crystal, symmetry, functional, estimated VBM–CBM gap [eV]
Zn4O3Se, I-42m, ML-G0W0 with spin-orbit coupling, 2.08
monoclinic Rb2Bi2S3F2, "C2/m, monoclinic", ML-HSE06, 2.09
AlGeSe, P2/m, ML-GW (G0W0@r2SCAN), 1.58
Ca6IrSb2, P-62m, ML-HSE06, 0.00